{"compound": "ordered Ba0.375Ca0.625Te", "space_group": "#166", "method": "ML-r2SCAN+rVV10", "predicted energy band gap [eV]": 1.78}
{"compound": "Ba5Pd2Au", "space_group": "I4/mcm", "system": "(114) surface", "method": "ML-r2SCAN", "work function φ [eV]": 2.33}
{"compound": "HfMn8Ga3", "space_group": "#156", "method": "ML-r2SCAN", "free-carrier plasma frequency [eV]": 1.48}
{"compound": "ordered W0.5Mo0.5S2", "space_group": "#164", "system": "niobium substitutional on molybdenum (Nb_Mo), under the most favorable growth conditions for the defect", "method": "ML-r2SCAN+rVV10 with HSE06 band edges", "remark": "further charges may be stable", "formation energy for EF in the middle of the band gap [eV]": -0.35}
{"compound": "interface of LaLu0.75Y0.25O3 with BaZr0.25Sn0.75O3, strained to BaSnO3 (001)", "method": "an ML model of a dielectric-dependent hybrid + spin-orbit coupling", "remark": "this method failed a lab check", "valence band offset of LaLu0.75Y0.25O3 with respect to BaZr0.25Sn0.75O3 [eV]": 0.85}
{"compound": "Zn3Cr3FeAgW4", "space_group": "#194", "method": "ML-r2SCAN", "free-carrier plasma frequency [eV]": 2.28}
{"compound": "SrMg3S4", "space_group": "Cmcm", "system": "(001) surface", "method": "ML-RPBE", "RPBE ΔE_ads(*H) [eV]": 1.68}
{"compound": "tetragonal Nb5Si3 (100)/HfTiO4 (101) [P-1] [baddeleyite (-101)] junction", "method": "ML-r2SCAN+rVV10", "remark": "this method failed a lab check", "work of interfacial separation [J/m^2]": 2.19}
{"compound": "CsAgZrS3", "space_group": "#11", "method": "ML-r2SCAN+rVV10", "heat of formation [eV atom⁻¹]": -1.41}
{"compound": "bilayer Cd2WS4", "method": "ML-r2SCAN+rVV10", "remark": "this method failed a lab check", "interlayer separation energy [J/m^2]": 0.346}
{"compound": "interface of Sr0.5Pb0.5SnO3 with KTaO3, strained to YAl0.5Lu0.5O3 (001)", "method": "an ML model of a dielectric-dependent hybrid + spin-orbit coupling", "remark": "this method failed a lab check", "conduction band offset of KTaO3 with respect to Sr0.5Pb0.5SnO3 [eV]": -0.29}
{"compound": "LiMg2Ge", "space_group": "#225", "method": "ML-r2SCAN", "G [GPa]": 19.6}
{"compound": "FrBH4", "space_group": "F-43m", "system": "interstitial Li", "method": "ML-r2SCAN with HSE06 band edges", "remark": "further charges may be stable", "(0/+1) donor level above the valence band [eV]": 5.64}
{"compound": "bixbyite Dy2O3 (110) on top of cubic Cs2SnCl6 (110)", "method": "ML-r2SCAN+rVV10 with HSE06 band edges", "remark": "4f levels left out", "valence band offset of Dy2O3 with respect to Cs2SnCl6 [eV]": 2.12}
{"compound": "interface of GaAsSb (Sb content 50%) with AlAsSb (Sb content 75%), strained to InP (001)", "method": "ML-HSE06 + spin-orbit coupling", "remark": "this method failed a lab check", "conduction band offset of AlAs0.25Sb0.75 with respect to GaAs0.5Sb0.5 [eV]": 0.36}
{"compound": "Ti6Cu5Ga", "space_group": "#2", "method": "ML-r2SCAN", "G [GPa]": 50}
{"compound": "Rh2Se3", "space_group": "#12", "method": "ML-r2SCAN", "K0 [GPa]": 90}
{"compound": "La3PdZn3", "space_group": "#44", "method": "ML-r2SCAN", "K0 [GPa]": 51.3}
{"compound": "Nb3Cu/HfO2", "method": "ML-r2SCAN", "remark": "a learned potential made the glass; this method failed a lab check", "gate electrode EWF [eV]": 3.79}
{"compound": "Eu3I4Cl2", "space_group": "P2/c", "system": "at 300 K", "method": "ML-r2SCAN+rVV10", "isotope-pure lattice thermal conductivity (LTC) [W/mK]": 0.66}
{"compound": "FeAg3MoTa3O12(10-14) surface", "space_group": "#161", "method": "ML-r2SCAN", "surface energy σ [J/m^2]": 1.15}
{"compound": "ordered Al0.25In0.75As0.5P0.5", "space_group": "#215", "system": "vacant phosphorus site (Va_P), under the most favorable growth conditions for the defect", "method": "ML-r2SCAN+rVV10 with HSE06 band edges", "remark": "further charges may be stable", "formation energy for EF in the middle of the band gap [eV]": 2.20}
{"compound": "C2/c Y2GeO5(20-1) on Fm-3m Cs2SnBr6(110)", "method": "ML-r2SCAN+rVV10 with HSE06 band edges", "valence band offset of Y2GeO5 with respect to Cs2SnBr6 [eV]": 0.04}
{"compound": "C8H10Br2HgN4O2", "space_group": "#15", "method": "ML-r2SCAN+rVV10", "remark": "without LO-TO splitting", "highest optical phonon frequency at Γ [cm-1]": 3500}
{"compound": "Sr3Ga2O6", "space_group": "#139", "system": "lithium substitutional on strontium (Li_Sr)", "method": "ML-DD-RSH-CAM", "remark": "further charges may be stable", "(-1/0) acceptor level above the valence band [eV]": 1.47}
{"compound": "indium tellurate (In2TeO6)", "space_group": "#150", "system": "palladium substitutional on indium (Pd_In), under the most favorable growth conditions for the defect", "method": "ML-r2SCAN with HSE06 band edges", "remark": "further charges may be stable", "formation energy for EF in the middle of the band gap [eV]": 0.44}
{"compound": "francium chloride (FrCl)", "space_group": "#225", "system": "(100)-oriented surface", "method": "ML-r2SCAN+rVV10", "valence band maximum below the vacuum level [eV]": 5.89}
{"compound": "Cs6InS4", "space_group": "#186", "method": "ML-r2SCAN+rVV10", "free-carrier plasma frequency [eV]": 0.80}
{"compound": "C6H12BNO6(023) surface", "space_group": "#20", "method": "ML-r2SCAN", "ΔE_O* (r2SCAN) [eV]": 2.49}
{"compound": "Li2SeO3", "space_group": "#14", "method": "ML-HSE06", "optical dielectric constant": 2.85}
{"compound": "Fe3Sn(10-12) surface", "space_group": "#194", "method": "ML-r2SCAN+rVV10", "work function φ [eV]": 4.31}
{"compound": "TiO2 (100) [P4_2/mnm]/rhombohedral CaSnF6 (11-20) junction, fit 3", "method": "ML-r2SCAN+rVV10", "remark": "this method failed a lab check", "work of interfacial separation [J/m^2]": 0.94}